KTaS$_2$ (space group P6$_3$/mmc), 300 K
functional: ML-r2SCAN+rVV10
isotopically pure lattice thermal conductivity: 16 W/(m K)

Zr$_2$Ni$_2$InBi (space group I$\bar{4}$2d), 300 K
functional: ML-r2SCAN+rVV10
isotopically pure lattice thermal conductivity: 11 W/(m K)

tetragonal AgBe2GaSe4 (space group #121)
functional: ML-r2SCAN
mean lattice thermal conductivity with one isotope of each element at 300 K by the Boltzmann equation in r2SCAN: 6 W/(m K)

RuTe2 (space group Pnnm), at 300 K
functional: ML-r2SCAN
isotopically pure lattice thermal conductivity: 28 W/(m K)

Na$_3$SrCa$_2$Al$_3$F$_{18}$ (space group P312), 300 K
functional: ML-r2SCAN
isotopically pure lattice thermal conductivity: 1.6 W/(m K)

AsSI3 (space group P21/c), at 300 K
functional: ML-r2SCAN+U
isotopically pure lattice thermal conductivity: 0.3 W/(m K)

Ba$_2$Ca$_6$Tm$_4$Pt$_3$O$_{18}$ (space group P2$_1$), temperature: 300
functional: ML-r2SCAN
mean lattice thermal conductivity with one isotope of each element at 300 K by the Boltzmann equation in r2SCAN: 1.8 W/(m K)

TiGe2O6 (space group C2/c), at 300 K
functional: ML-r2SCAN
isotopically pure lattice thermal conductivity: 3 W/(m K)

K$_4$IBr$_3$ (space group I$\bar{4}$3m), 300 K
functional: ML-r2SCAN+rVV10
isotopically pure lattice thermal conductivity: 0.9 W/(m K)

KMnCl$_4$ (space group Fdd2), 300 K
functional: ML-r2SCAN+U+rVV10
isotopically pure lattice thermal conductivity: 0.7 W/(m K)

C9H15NO3 (space group P21), at 300 K
functional: ML-r2SCAN+rVV10
isotopically pure lattice thermal conductivity: 1.4 W/(m K)

lanthanum cobaltite (space group P$\bar{1}$), 300 K
functional: ML-r2SCAN+U
isotopically pure lattice thermal conductivity: 2.9 W/(m K)

NaInS$_2$ (space group Pna2$_1$), 300 K
functional: ML-r2SCAN
isotopically pure lattice thermal conductivity: 2.5 W/(m K)

Al$_2$Te$_2$S (space group R$\bar{3}$m)
functional: ML-r2SCAN+D4
mean lattice thermal conductivity with one isotope of each element at 300 K by the Boltzmann equation in r2SCAN: 5 W/(m K)

NiGeF$_6$ (space group P$\bar{3}$1c), 300 K
functional: ML-r2SCAN+U
isotopically pure lattice thermal conductivity: 8 W/(m K)

Ag2CaSiS4 (space group I-42m), at 300 K
functional: ML-r2SCAN
isotopically pure lattice thermal conductivity: 0.7 W/(m K)

MnCd3S4 (space group R3), temperature: 300
functional: ML-r2SCAN
mean lattice thermal conductivity with one isotope of each element at 300 K by the Boltzmann equation in r2SCAN: 7 W/(m K)

AlGeP (space group R3m)
functional: ML-r2SCAN
mean lattice thermal conductivity with one isotope of each element at 300 K by the Boltzmann equation in r2SCAN: 52 W/(m K)

Li$_6$ScAs$_3$ (space group R$\bar{3}$m), temperature: 300
functional: ML-r2SCAN
mean lattice thermal conductivity with one isotope of each element at 300 K by the Boltzmann equation in r2SCAN: 2.1 W/(m K)

Pb$_3$P$_6$O$_6$N$_8$ (space group P$\bar{3}$)
functional: ML-r2SCAN
mean lattice thermal conductivity with one isotope of each element at 300 K by the Boltzmann equation in r2SCAN: 2.0 W/(m K)

Sc2TiNi2Se8O11 (space group P-1), temperature: 300
functional: ML-r2SCAN
mean lattice thermal conductivity with one isotope of each element at 300 K by the Boltzmann equation in r2SCAN: 2.1 W/(m K)

Cd$_2$SeS (space group I$\bar{4}$2d)
functional: ML-r2SCAN
mean lattice thermal conductivity with one isotope of each element at 300 K by the Boltzmann equation in r2SCAN: 7 W/(m K)

Na$_4$GaSb$_4$P (space group Pnma)
functional: ML-r2SCAN
mean lattice thermal conductivity with one isotope of each element at 300 K by the Boltzmann equation in r2SCAN: 0.8 W/(m K)

potassium hexafluorotitanate (space group P$\bar{3}$m1), temperature: 300
functional: ML-r2SCAN
mean lattice thermal conductivity with one isotope of each element at 300 K by the Boltzmann equation in r2SCAN: 1.0 W/(m K)

FeGd(AsO$_4$)$_2$ (space group I$\bar{4}$m2), 300 K
functional: ML-r2SCAN+U
isotopically pure lattice thermal conductivity: 2.8 W/(m K)

Ca$_2$PN$_3$ (space group Cmce), 300 K
functional: ML-r2SCAN
isotopically pure lattice thermal conductivity: 8 W/(m K)

YTa$_2$Ga$_3$Ge$_2$N$_{10}$ (space group P$\bar{1}$), temperature: 300
functional: ML-r2SCAN
mean lattice thermal conductivity with one isotope of each element at 300 K by the Boltzmann equation in r2SCAN: 9 W/(m K)

neodymium oxysulfide (space group P$\bar{3}$m1), 300 K
functional: ML-r2SCAN
isotopically pure lattice thermal conductivity: 15 W/(m K)

KNa$_2$PO$_4$ (space group Pna2$_1$), 300 K
functional: ML-r2SCAN+U
isotopically pure lattice thermal conductivity: 1.0 W/(m K)

Sr2SbAgO6 (space group P21/c), at 300 K
functional: ML-r2SCAN
isotopically pure lattice thermal conductivity: 4 W/(m K)

Na6Bi2Mn2HgCdO12 (space group P2), temperature: 300
functional: ML-r2SCAN
mean lattice thermal conductivity with one isotope of each element at 300 K by the Boltzmann equation in r2SCAN: 1.9 W/(m K)

SrRu$_4$O$_8$ (space group C2/m), 300 K
functional: ML-r2SCAN+U
isotopically pure lattice thermal conductivity: 10 W/(m K)